# Estimates from a network trained on simulations (not simulated directly)

We ran ML-RPBE on the (211) surface plane of InNi4P2 (space group P4_2/mnm, No. 136) and found that its RPBE ΔE_ads(*H) is -0.31 eV.
We ran ML-RPBE on the (12-1) surface plane of ScGaAl2O6 (space group P2_1/m, No. 11) and found that its RPBE ΔE_ads(*S) is 0.68 eV.